Surrogate-model predictions

Fm-3m YP(100) on I4/mmm Bi2O2Te(112); ML-predicted r2SCAN+rVV10 (remark: this method failed a lab check: work of separation); work of separation per unit area: 0.72 J m-2
TiN(001) (rock salt structure) with a Zn(0001) overlayer; ML-predicted r2SCAN+rVV10 (remark: this method has passed no lab check, and failed one on pairs that react); interface separation energy: 1.12 J m-2
P4/nmm PaAs2(001) on Cmcm Zr3AlN(001); ML-predicted r2SCAN+rVV10; work of separation per unit area: 2.36 J m-2
P213 PtAl(111) with a P63/mmc NbSe2(0001) overlayer; ML-predicted r2SCAN+rVV10; work of separation per unit area: 1.4 J m-2